Estimates from a network trained on simulations for real and hypothetical materials.

[ML-DFT-PBEsol] ScHf4N (space group C2/c): room-temperature resistivity = 85 μΩ·cm
[ML-DFT (r2SCAN)] V3Cr2Co (space group P4/mmm): room-temperature resistivity = 21.4 μΩ·cm